# Machine-learning estimates (not calculations)

Calculations on the Si0.59375Ge0.375Sn0.03125/SiGe (31.25% Ge) interface grown on Si0.25Ge0.75(001) with ML-HSE06 + SOC (remark: this method failed a lab check) yield a valence band offset ΔEv (positive if lower in Si0.6875Ge0.3125) of 0.05 eV.
With ML-HSE06 + SOC, we obtain for GaAs/In0.3125Al0.5625Ga0.125As on AlP(001) (remark: this method failed a lab check) a valence band offset ΔEv (positive if lower in In0.3125Al0.5625Ga0.125As) of 0.20 eV.
With ML-HSE06 + SOC, we obtain for the SiGe (90.625% Ge)/Si interface grown on Ge0.875Sn0.125(001) (remark: this method failed a lab check) a valence band offset ΔEv (positive if lower in Si) of 0.42 eV.
Calculations on Hg0.1875Cd0.8125S/In0.625Ga0.375As0.125P0.875 on InP(110) with ML-HSE06 + SOC (remark: this method failed a lab check) yield a valence band offset ΔEv (positive if lower in In0.625Ga0.375As0.125P0.875) of -0.89 eV.